Values estimated by a neural network.

ML-r2SCAN gives Cd1 Cu1 Ga1 S3 [I$\bar{4}$2d] a static relative permittivity of 10.
ML-r²SCAN+U+rVV10 and HSE06 gives C$_4$H$_6$MgO$_6$ [Cm] a static relative permittivity of 4.4.
ML-r2SCAN predicts that Ca1 Li1 O6 Re1 Sr1 [P$\bar{1}$] has a static relative permittivity of 21.
ML-r2SCAN gives Ba3 Ga2 Mg15 N18 Si3 [Cm] a static relative permittivity of 16.
ML-HSEsol gives Mg1 S14 Si2 Y6 [P3] a static relative permittivity of 16.
ML-r²SCAN and HSE06 gives O4 Ru1 Sr1 [Pbcn] a static relative permittivity of 13.
ML-r2SCAN predicts that Al1 B8 Mg8 S32 Y7 [Imma] has a static relative permittivity of 11.
ML-r²SCAN and r²SCAN+rVV10 gives Cs3 I12 Pb4 Rb1 [Imm2] a static relative permittivity of 17.
ML-r²SCAN+rVV10 and HSE06 gives SbCl4F [I-4] a static relative permittivity of 5.0.
ML-r²SCAN and r²SCAN+rVV10 predicts that Ca4HfAl2GeO7 [C2/m] has a static relative permittivity of 18.
ML-r2SCAN gives La3 N4 O3 Y3 [Pmn2$_1$] a static relative permittivity of 34.
ML-r2SCAN gives Ag1 Au1 O6 Ra4 [Cmcm] a static relative permittivity of 16.
ML-r²SCAN and HSE06 gives Co2MnS4 [Fd-3m] a static relative permittivity of 11.
ML-r²SCANh predicts that magnesium silicon nitride [I$\bar{4}$2d] has a static relative permittivity of 8.
ML-r2SCAN predicts that SrMo2O4 [P-1] has a static relative permittivity of 12.
ML-r2SCAN gives As2 Ga2 S1 Zn1 [Imm2] a static relative permittivity of 12.
ML-r²SCAN+U and HSE06 predicts that Cs2NaFe3MoF15 [Cc] has a static relative permittivity of 8.
ML-r2SCAN predicts that Cd1 Ge2 O8 Sr3 [Fddd] has a static relative permittivity of 13.
ML-r2SCAN gives Cl1 Ni2 O4 P1 [Ama2] a static relative permittivity of 8.
ML-PBE0 gives In2SiO5 [C2/c] a static relative permittivity of 10.
ML-r²SCAN and r²SCAN+rVV10 predicts that GeSn2Se6 [C2/c] has a static relative permittivity of 11.
ML-r2SCAN gives NaNbWO6 [P-421m] a static relative permittivity of 85.
ML-r2SCAN predicts that Nb2Al6Fe3Co3Si4O28 [C2/c] has a static relative permittivity of 12.
ML-r²SCAN and r²SCAN+rVV10 predicts that Ba3AlS4I [R3] has a static relative permittivity of 12.